These calculated values have been blurred a little, so none is exact.

Density functional theory with approximate HSE06 + SOC puts the change in electron Schottky barrier height for Sb for Si in plane 3 (site 4, with 4 Si as neighbours) at a contact of amorphous Ti0.50Si0.50 on Si, sample 14 at about -0.14 eV.
For V_Ni-mediated Re_Ni diffusion in nickel (Fm-3m, fcc), the migration energy (Em) for three-dimensional transport at the approximate r²SCAN level of theory is about 1.6 eV.
Going by approximate HSE, the binding energy of the complex for neutral defects (positive if bound) for Li on Mg's site next to Ti on Mg's site in MgO (Fm-3m) should be about 5.33 eV.
Here the Ec(film) - Ec(substrate) for Fd-3m Ge(100) on F-43m CdSe(100) is given by approximate r²SCAN+rVV10 with HSE06 band edges as about 0.78 eV.
According to approximate r²SCAN+rVV10 with HSE06 band edges, the Ec(top layer) - Ec(bottom layer) for the 2D heterostructure SnSe/SnS equals 0.19 eV.
For reference, the approximate r²SCAN ΔE_seg (In0.5Ga0.5P bulk → interface) for Zn in place of Al, Ga or In at the interface of In0.5Al0.5P on In0.5Ga0.5P(001) (1.55×10¹⁴ per cm²) is 0.00 eV.
The short answer is that the approximate r²SCAN migration energy in the (0 0 1) plane for F migration by the vacancy mechanism in GaN (P63mc, wurtzite, on N's site, paired with a vacancy of N, charge +3) (remark: The guest and the vacancy have formal charges of one sign, so they may repel, and be kept together only by the definition) is 3.5 eV.
Note on titanium diffusing interstitially in yttrium fluoride (Pnma, orthorhombic, q = +2, unpaired electrons: 2): migration energy barrier along the [0 1 0] direction with approximate HSE is about 1.32 eV.
Approximate r²SCAN predicts the Em (3D, upper bound) for V_O-mediated C_O diffusion in germanium dioxide (P3_121, α-quartz, q = -2) to be 3.11 eV.
System: the (Hf_Zr–V_O) defect complex in monoclinic zirconia; functional: approximate r²SCAN; minimum computed energy of the pair at 3.75 Å relative to the pair at its shortest separation (total charge +2): -0.1 eV.
Property: (2+/+) CTL above the VBM; system: the (F_i–H_i) defect complex in alpha-gallium nitride (remark: F_i–H_i(+2) can rearrange into a lower defect; F_i–H_i can rearrange into a lower defect); approximate r²SCAN value: -0.80 eV.
Checked the approximate HSE (+/0) CTL below the CBM for the (B_N–V_N) defect complex in hexagonal boron nitride and got 3.58 eV.
If you need the metastable (+/0) CTL below the CBM for the (Ga_Mg–Ga_Mg) defect complex in rock-salt magnesium oxide, approximate HSE gives about 1.3 eV.
Q: What is the approximate r²SCAN total energy with the impurity replacing Si in the first atomic layer of Si0.5Ge0.5 minus that with it at the main interface site for the Si0.5Ge0.5/Si(001) heterostructure with an interfacial Ge or Si atom replaced by Tl (at a coverage of 1.69 × 10¹⁴ atoms cm⁻²) (remark: the alloy is an ordered stand-in)? A: 0.11 eV.
At the approximate PBE0 level, the (+/0) CTL above the VBM for the (La_Hf–La_Zr) defect complex in ordered Hf0.5Zr0.5O2 (Pc, ordered alloy structure) (remark: the host may rearrange around La_Hf–La_Zr(+1)) is about 0.88 eV.
Modelling Nb4N5(001)/SiC2N4(100) (remark: this method failed a lab check: a barrier's change between two metals on one substrate) with approximate r²SCAN+rVV10 with HSE06 band edges, one finds that the n-type SBH is 3.7 eV.
